At the ML-r²SCAN+rVV10 with HSE06 band edges level, VN (100) (Fm-3m) on top of MgB4 (101) (Pnma) (remark: this method failed a lab check) shows a φBn of 0.90 eV.
At the ML-r²SCAN+rVV10 with HSE06 band edges level, a Ga-on-Cu substitution (Ga_Cu) in P-copper(I) tetrathiomolybdate (in the growth that favours it most) (remark: further charges may be stable) shows an energy of defect formation with the Fermi level at the gap centre of 1.98 eV.
According to ML-r²SCAN with HSE06 band edges, an O-site vacancy (V_O) in strontium scandate (SrSc2O4) in No. 63 (remark: further charges may be stable) has an ε(1+/0) − Ev of 4.26 eV.
At the ML-r²SCAN+rVV10 with HSE06 band edges level, CuAlO2 (11-20) (R-3m) covered by La2SiO5 (010) (P2_1/c) shows a VBM of La2SiO5 relative to CuAlO2 of -2.07 eV.
At the ML-r²SCAN level, the NbGa3/GaAs (001) interface shows an energy per unit interface area of 1.08 J/m².
According to ML-HSE06, Ag5Au10Bi3S12 in No. 12 has a predicted band gap of 1.62 eV.
According to ML-r²SCAN, the (311) face of AgLuNi4 in No. 216 has a vacuum work function of 4.08 eV.
At the ML-HSE06 with spin–orbit coupling level, In0.8125Al0.1875As/In0.5Al0.125Ga0.375As0.625P0.375 on AlAs0.875Sb0.125(001) (remark: this method failed a lab check) shows a CBM of In0.5Al0.125Ga0.375As0.625P0.375 relative to In0.8125Al0.1875As of 0.25 eV.
At the ML-HSE06 level, Hg2Zn(OH)6 in P21/c shows a high-frequency dielectric constant of 3.35.
At the ML-HSE06 with spin–orbit coupling level, the junction between ZnxCd1−xSe (x = 0.4375) and In0.4375Al0.0625Ga0.5As, strained to Zn0.4375Cd0.5625Se (001) (remark: this method failed a lab check) shows a VBM of Zn0.4375Cd0.5625Se relative to In0.4375Al0.0625Ga0.5As of -0.83 eV.
At the ML model of a dielectric-dependent hybrid with spin–orbit coupling level, the junction between β-Al0.25In0.25Ga1.5O3 and β-AlInxGa1−xO3 (x = 0.25), strained to β-Ga2O3 (−201) (remark: this method failed a lab check) shows a VBM of β-Al0.25In0.25Ga1.5O3 relative to β-AlIn0.25Ga0.75O3 of 0.18 eV.
According to ML-r²SCAN, B6N4NiO4 in No. 15 (temperature: 300) has an isotopically pure average lattice thermal conductivity at 300 K (r2SCAN, BTE) of 25.6 W m-1 K-1.